Mg4 O1 Se3 (Pmn2₁), (010) surface plane, from the bulk band edges
functional: ML-HSE06 hybrid DFT
VBM depth below vacuum: 6.6 eV

Br1 Cl1 O2 (P2₁2₁2₁), (001) surface plane, from the bulk band edges
functional: ML-r2SCAN+rVV10
VBM depth below vacuum: 7.7 eV

Ca4 Ge1 S4 Si1 Te4 (Cmce), (041) surface plane, from the bulk band edges
functional: ML-r2SCAN+rVV10
VBM depth below vacuum: 5.4 eV

Pd1 S1 (P4₂/mmc), (110) surface plane, from the bulk band edges
functional: ML-r2SCAN meta-GGA
VBM depth below vacuum: 6.0 eV